Read every value below as a machine-learned estimate of what the stated method would give, not as a calculation or measurement. Some random noise has been added.

We consider the vacancy-centred P4V cluster in diamond-cubic germanium, for which the surrogate HSE06 total neutral-cluster binding energy is 5.9 eV.
The surrogate HSE06 functional places the complex binding energy (neutral pair from neutral constituents, > 0 is attractive) for the Br(Si)–In(Si) pair in silicon-I at 2.43 eV.
Q: What is the surrogate HSE06 binding energy of the added interstitial for the Cr_i defect bound to the S3V cluster in Si (remark: all defects neutral)? A: 1.16 eV.
The surrogate HSE06 E_b for neutral pair from neutral constituents (isolated defects minus complex) for Cr_i–Mn_i in diamond-cubic Ge (No. 227) is 2.16 eV.
For In on Ge's site next to interstitial O in zinc-blende SiGe (F-43m, an ordered alloy), the surrogate HSE06 binding energy of the complex for neutral pair from neutral constituents (energy cost of separating the pair) is about 0.71 eV.
For N on Ge's site next to interstitial Cl in diamond-cubic Ge (Fd-3m), the surrogate HSE06 binding energy (positive if they attract) (between neutral defects) is 2.2 eV.
The surrogate HSE06 number for the stepwise interstitial binding energy of a vacancy decorated with one C on adjacent substitutional sites in Si with interstitial S attached (remark: all defects neutral) is 5.38 eV.
Surrogate HSE06 | an interstitial Au atom bound to a single Al3V defect in diamond cubic Si (remark: all defects neutral) | stepwise interstitial binding energy | about 4.29 eV
The table lists the surrogate HSE06 pair binding energy (positive if bound) for neutral defects for In on Ge's site next to Sc on Si's site in zinc-blende SiGe (F-43m, an ordered alloy) as about 0.2 eV.
The surrogate HSE06 binding energy of the complex for neutral pair from neutral constituents (positive = bound) for an O$_{Si}$-Pt$_{Ge}$ pair in zinc-blende SiGe (an ordered alloy) is about 1.5 eV.
